Estimates for ideal, clean interfaces

Formula, Method, Remark, Work of separation [J/m²]
Fm-3m Pd(100) on R-3m LiRhO2(10-14), surrogate r²SCAN+rVV10, this method failed a lab check: work of separation, 1.89
cubic PdCu3 (110) on a TiO2 (110) [P4_2/mnm] substrate, surrogate r²SCAN+rVV10, this method failed a lab check: work of separation, 1.11
cubic YPd3 (110) on a hexagonal LaCu2 (10-10) substrate, surrogate r²SCAN+rVV10, -, 3.44
cubic TaC (100) on a cubic YSe (100) substrate, surrogate r²SCAN+rVV10, -, 1.3
film of Al (001) on ZrO2 (001) (baddeleyite type), surrogate r²SCAN+rVV10, this method failed a lab check: a work of adhesion's change between two substrates, 1.31
cubic CuI (111)B on a cubic BaF2 (111) substrate, surrogate r²SCAN+rVV10, -, 0.27
tetragonal Sr2TiO4 (001) on a tetragonal Ga2AsP (100) [zincblende (110)] substrate, surrogate r²SCAN+rVV10, -, 0.92
film of Bi (0001) on δ-MoN-type MoN (0001), surrogate r²SCAN+rVV10, "this method has passed no lab check, and failed one on pairs that react", 0.78
orthorhombic SrSn (010) on a cubic AlAs (110) substrate, surrogate r²SCAN+rVV10, this method failed a lab check: work of separation, 0.68
hexagonal TaB2 (0001) on an orthorhombic LaScO3 (100) substrate, surrogate r²SCAN+rVV10, this method failed a lab check: work of separation, 2.05
cubic LaSb (100) on a bcc Cr (100) substrate, surrogate r²SCAN+rVV10, -, 1.48
orthorhombic IrSi (011) on a hexagonal InN (10-10) substrate, surrogate r²SCAN+rVV10, this method failed a lab check: work of separation, 3.07
orthorhombic TiGe2 (010) on a rhombohedral Bi (0001) substrate, surrogate r²SCAN+rVV10, -, 0.67
cubic GaAs (110) on an orthorhombic Ba3P4 (010) substrate, surrogate r²SCAN+rVV10, -, 0.84
rhombohedral Ti5Al2C3 (0001) on a monoclinic Co2Al9 (101) substrate, surrogate r²SCAN+rVV10, -, 3.99
Cmcm NbB(111) on F-43m CdSe(110), surrogate r²SCAN+rVV10, this method failed a lab check: work of separation, 1.48
hexagonal LaBr3 (11-20) on a hexagonal BeO (10-10) substrate, surrogate r²SCAN+rVV10, -, 0.24
cubic HfW2 (110) on a half-Heusler HoNiSb (110) substrate, surrogate r²SCAN+rVV10, this method failed a lab check: work of separation, 3.26
cubic ZrC (100) on a cubic CdSe (100) substrate, surrogate r²SCAN+rVV10, this method failed a lab check: work of separation, 0.74
hexagonal NbSi2 (0001) on an orthorhombic PtSi (101) substrate, surrogate r²SCAN+rVV10, -, 3.43
tetragonal Ni3P (101) on a hexagonal Na3P (10-10) substrate, surrogate r²SCAN+rVV10, this method failed a lab check: work of separation, 1.45
film of Rh (111) on Ta-ended TaN (0001) (ε-TaN type), surrogate r²SCAN+rVV10, "this method has passed no lab check, and failed one on pairs that react", 6.81
cubic VH2 (110) on a fcc Pb (100) substrate, surrogate r²SCAN+rVV10, -, 1.22
bcc W (110) on a rhombohedral Sr2NBr (10-14) substrate, surrogate r²SCAN+rVV10, this method failed a lab check: work of separation, 1.38
P4132 Ta3Al2C(100) on Fm-3m NaH(100), surrogate r²SCAN+rVV10, this method failed a lab check: work of separation, 1.33
A15 Cr3Si (111) on a cubic BP (111)A substrate, surrogate r²SCAN+rVV10, this method failed a lab check: work of separation, 4.17
tetragonal TiAl (101) on a cubic LaZn (110) substrate, surrogate r²SCAN+rVV10, -, 2.4
cubic LuMg (110) on a C15 NdPt2 (110) substrate, surrogate r²SCAN+rVV10, -, 3.45
P63/mmc Be(10-10) on Fm-3m KF(100), surrogate r²SCAN+rVV10, this method failed a lab check: work of separation, 0.64
cubic LaPb3 (100) on an orthorhombic SrBi2Ta2O9 (100) substrate, surrogate r²SCAN+rVV10, this method failed a lab check: work of separation, 1.83
bcc Li (110) on a tetragonal TmOI (001) substrate, surrogate r²SCAN+rVV10, this method failed a lab check: work of separation, 0.72
Fm-3m ScB12(110) on Ama2 Sr2SnS4(010), surrogate r²SCAN+rVV10, this method failed a lab check: work of separation, 1.53